Surrogate-model predictions

Formula, Symmetry, System, Functional, Remark, Result
rhombohedral YOF, -, Cd interstitial [+2], estimated r2SCAN, -, long-range migration barrier 1.66 eV
monoclinic ZrO2, -, Mn atom at an interstitial site beside a vacant O site, ML-predicted HSE06, shallow levels aren't counted, transition level above valence band (+6/+5) 0.91 eV
monoclinic HfO2, P21/c, "nearest-neighbor pair of an extra, interstitial Be atom and Mg at a Hf site", surrogate HSE06, -, E_B (neutral) 7.93 eV
monoclinic Ga2O3, -, Na_Ga substitutional defect in the first coordination shell of the Cr interstitial, ML-HSE06, shallow levels aren't counted, (+1/0) level measured from the valence band maximum 2.19 eV